# Surrogate-model predictions for materials that may not exist

ML-r2SCAN gives a dilute Ta solute in Zr (P63/mmc) a heat of solution from its element of 0.73 eV.

ML-r2SCAN gives a single gallium impurity atom in tetragonal elemental tin (I4₁/amd) a heat of solution from its element of 0.26 eV.